This document contains no calculations or measurements, only machine-learned estimates of what each named method would give. Some random noise has been added.

If ML-r2SCAN+rVV10 is used for Pd(001) bonded to CdF₂(111) with an amount of N equivalent to 0.53 ML in between (remark: this method failed a lab check: a work of adhesion's change between two substrates), the resulting work of adhesion (energy per area to part the interface into relaxed surfaces, leaving the impurity where the energy is lower) is 0.78 J/m2.
The predicted interfacial work of separation (both surfaces relaxed, impurity retained by the one that binds it more strongly) for Y(0001) on MoB(112) with N at 1/3 monolayer coverage trapped beneath the film (remark: this method has passed no lab check, and failed one on pairs that react), using ML-r2SCAN+rVV10, is 3.23 J/m2.
When Bi(0001) on B-terminated ZrB₂(0001) with 6.2e14 P atoms per square centimetre trapped beneath the film (remark: this method has passed no lab check, and failed one on pairs that react) is treated with ML-r2SCAN+rVV10, the relaxed work of separation is about 0.81 J/m2.
Entry for a layer of Mo(110) on a substrate of KCl(001) with 12.3 Si atoms per square nanometre sandwiched between them (remark: this method failed a lab check: a work of adhesion's change between two substrates): ML-r2SCAN+rVV10 interfacial work of separation (both surfaces relaxed, impurity retained by the one that binds it more strongly) = 0.27 J/m2.
Within the ML-r2SCAN+rVV10 approximation, the film-substrate work of separation (including relaxation, with the impurity remaining on the surface where it is more stable) for the In(101)-on-La-terminated La₂SiO₅(010) interface carrying B at a dose of 1.4e15 cm^-2 (remark: this method failed a lab check: a work of adhesion's change between two substrates) takes the value about 0.6 J/m2.
ML-DFT-r2SCAN predicts the interfacial work of separation for Sr(111) bonded to Ta-terminated Ta₂N(101̄1) with S at an areal density of 2.8 nm^-2 in between (remark: not checked against measurements) to be 1.9 J/m2.
